Estimates, from a fitted model

For each compound: ML-estimated heat of formation [eV atom⁻¹]; ML-estimated melting temperature [kelvins]; ML-estimated highest phonon frequency [cm⁻¹]
monoclinic MnP2O7 (P21) | -2.23 1162 1201
Dy2Se3 (dysprosium selenide) | -2.10 1923 210
In2CN2O2 | -0.89 1518 2082
Ir4O5 | -0.60 1663 627
PrH3 (praseodymium hydride) | -0.60 1357 1445
Na2CeLuF8 | -3.97 1280 468
Sr(BrO3)2 | -0.82 776 827
Ni5Ge | -0.20 1378 293
K2La8O13 (potassium lanthanum oxide) | -3.46 2240 577
In5C3N | 0.38 1065 848
MnN6 (manganese nitride) | 0.50 538 2188
Cd2BN2Cl | -0.63 1235 1479
Tb6PbO15Br2 | -2.70 1774 736
AlCdSiS4F | -1.40 1261 655
Zr2CuW intermetallic | -0.10 1618 213
IrH2 (iridium hydride) | 0.09 969 1422